Calculated results with some random noise added

* wurtzite GaN, Zn on the Ga sublattice as a nearest neighbour of an empty Ga lattice site: approximate HSE06 (remark: Zn_Ga–v_Ga can rearrange into a lower defect) position of the -2/-3 level above the VBM 2.02 eV
* β-Ga2O3, V_Ga-V_O pair: approximate HSE06 (remark: a lower state of v_Ga–v_O(+2) may be missing; v_Ga–v_O can rearrange into a lower defect) E(+2/0) − E_VBM 0.71 eV
* θ-Al2O3, substitutional Hf on the Al site paired with a vacancy on the O sublattice at nearest-neighbour distance: approximate HSE06 (remark: at or just beyond a band edge in HSE06) transition level above valence band (-1/-3) 6.83 eV
* Hf0.5Zr0.5O2 in hafnia's polar orthorhombic form, with Hf and Zr in alternate (001) planes, single N atom replacing O and a vacancy on the O sublattice on neighbouring sites: approximate HSE06 (remark: a level of N_O–v_O may be missing) thermodynamic -2/-3 level above the valence band 5.58 eV
* C (space group Fd-3m), phosphorus on the carbon site beside nitrogen replacing a carbon atom: approximate HSE06 location of ε(+2/+1) above the valence band edge 2.16 eV
* polar orthorhombic HfO2, substitutional F on the O sublattice next to N on the O site: approximate HSE06 ε(+2/+1) referenced to the valence band edge 1.25 eV
* β-Si3N4, P on Si's site next to interstitial H: approximate HSE06 (remark: some electrons of P_Si–H_i(-4) may be the host's own; P_Si–H_i(-4) may not be converged) -2/-4 charge-state transition energy above the VBM 6.1 eV
* cubic BN, Mg_B substitutional defect with Mg substituting for B as its nearest neighbour: approximate HSE06 thermodynamic charge transition level (-1/-2) from the valence band 1.69 eV
* hexagonal La2O3, Y substituting for La next to an empty La lattice site: approximate HSE06 (remark: the host may rearrange around Y_La–v_La(-1)) ε(-1/-3) referenced to the valence band edge 1.86 eV
* CaF2 (space group Fm-3m), O on F's site: approximate HSE06 energy of the 0/-1 transition above the valence band top 4.23 eV
* zinc-blende SiGe (space group F-43m), Si monovacancy with the Sb_Si substitutional defect as its nearest neighbour, an ordered alloy: approximate HSE06 (remark: Sb_Si–v_Si(+1) can rearrange into a lower defect; Sb_Si–v_Si(0) can rearrange into a lower defect; Sb_Si–v_Si can rearrange into a lower defect) (+1/0) level measured from the valence band maximum 0.08 eV
* rutile SnO2, Sn vacancy with a single F atom replacing O as its nearest neighbour: approximate HSE06 (remark: F_O–v_Sn(+2) can rearrange into a lower defect; the host may rearrange around F_O–v_Sn(+2); a lower state of F_O–v_Sn(+2) may be missing; the host may rearrange around F_O–v_Sn(+1); F_O–v_Sn can rearrange into a lower defect) energy of the +2/+1 transition above the valence band top 1.04 eV